These calculated values have been blurred a little, so none is exact

approximate HSE06 gives N in place of one O atom paired with a H_i interstitial in β-Ga2O3 (remark: N_O–H_i(+5) may not be converged) an energy gain upon N_O(+4) + H_i(+1) → N_O–H_i(+5) of -0.48 eV. approximate HSE06 gives the Si_Al-Ti_Al pair in corundum (Al2O3) (remark: some electrons of Si_Al(-2) may be the host's own) an energy released by the reaction Si_Al(-2) + Ti_Al(-1) → Si_Al–Ti_Al(-3) of -0.39 eV.